amorphous B34Hf39C27 at 2.561 g/cm³ by ML-r2SCAN+rVV10 (remark: a learned potential made the glass) -> ΔE_form -0.39 eV/atom
amorphous Ti₂₇.₆Y₃.₄B₃.₄O₆₅.₅ by ML-r2SCAN+rVV10 (remark: a learned potential made the glass) -> ΔE_form -3.29 eV/atom
amorphous Si₂₂.₄Al₉.₃P₂.₈O₆₅.₆ by ML-r2SCAN+rVV10 (remark: a learned potential made the glass) -> ΔE_form -2.95 eV/atom
amorphous 35.1Ta₂O₅·60.8ZrO₂·4.1SiO₂ by ML-r2SCAN+rVV10 (remark: a learned potential made the glass) -> ΔE_form -3.30 eV/atom
amorphous Al₁₈.₈B₁₁.₂Si₁₀O₄₉.₈N₁₀.₂ by ML-r2SCAN+rVV10 (remark: a learned potential made the glass) -> ΔE_form -2.59 eV/atom
amorphous Hf70Si19Al11 oxynitride with 50% N by ML-r2SCAN+rVV10 (remark: a learned potential made the glass) -> ΔE_form -2.50 eV/atom
amorphous silicon-antimony-selenium (64 at.% Si, 6 at.% Sb and 30 at.% Se) by ML-r2SCAN+rVV10 (remark: a learned potential made the glass) -> ΔE_form -0.04 eV/atom
amorphous Co66B16Ni18 by ML-r²SCAN (remark: a learned potential made the glass) -> ΔE_form 0.05 eV/atom